Estimates for ideal, clean interfaces

surrogate r2SCAN+rVV10 gives rhombohedral Sr2NI(11-20) on rhombohedral NaErS2(10-11) a work per unit area to separate the interface into two free surfaces of 0.92 J/m2.
surrogate r2SCAN+rVV10 predicts that P3121 IrGe4(0001) on P63mc GaN(0001)B (remark: this method failed a lab check: work of separation) has a work per unit area to separate the interface into two free surfaces of 2.91 J/m2.
surrogate r2SCAN+rVV10 predicts that anti-ThCr2Si2-type Gd2BiO2(103) on tetragonal NbAs(103) has a work per unit area to separate the interface into two free surfaces of 1.22 J/m2.
surrogate r2SCAN+rVV10 predicts that CsCl-type HoRh(100) on tetragonal TaRu(101) has a work per unit area to separate the interface into two free surfaces of 4.27 J/m2.
surrogate r2SCAN+rVV10 predicts that L12 ScRh3(100) on orthorhombic ZrPtGe(100) has a work per unit area to separate the interface into two free surfaces of 5.03 J/m2.
surrogate r2SCAN+rVV10 gives rhombohedral Bi(01-15) on D8m W5Si3(110) a work per unit area to separate the interface into two free surfaces of 2.15 J/m2.
surrogate r2SCAN+rVV10 gives P63/m Nb3S4(11-20) on P4/nbm BaAl2Te4(100) (remark: this method failed a lab check: work of separation) a work per unit area to separate the interface into two free surfaces of 0.57 J/m2.
surrogate r2SCAN+rVV10 gives B2 ThTe(111) on rhombohedral La4Ti3O12(01-12) (remark: this method failed a lab check: work of separation) a work per unit area to separate the interface into two free surfaces of 2.78 J/m2.
surrogate r2SCAN+rVV10 predicts that α-Ta(110) on hexagonal Sr(0001) has a work per unit area to separate the interface into two free surfaces of 1.94 J/m2.
surrogate r2SCAN+rVV10 predicts that cubic NiMnSb(111) on hexagonal close-packed Os(0001) has a work per unit area to separate the interface into two free surfaces of 4.13 J/m2.
surrogate r2SCAN+rVV10 gives CsCl-type TiRe(111) on hexagonal Y5Ge3(0001) a work per unit area to separate the interface into two free surfaces of 3.45 J/m2.
surrogate r2SCAN+rVV10 predicts that cubic LaSb(100) on orthorhombic ZnAs(100) (remark: this method failed a lab check: work of separation) has a work per unit area to separate the interface into two free surfaces of 0.71 J/m2.
surrogate r2SCAN+rVV10 predicts that hexagonal NbSe2(0001) on tetragonal CoSn2(100) has a work per unit area to separate the interface into two free surfaces of 0.77 J/m2.
surrogate r2SCAN+rVV10 gives tetragonal NbPd3(001) on monoclinic Cu6Sn5(001) a work per unit area to separate the interface into two free surfaces of 3.17 J/m2.
surrogate r2SCAN+rVV10 gives face-centered cubic Ni(100) on cubic FeS2(100) (remark: this method failed a lab check: work of separation) a work per unit area to separate the interface into two free surfaces of 2.77 J/m2.
surrogate r2SCAN+rVV10 predicts that Pm-3m YPt3(100) on P63/mmc Zr(0001) has a work per unit area to separate the interface into two free surfaces of 5.73 J/m2.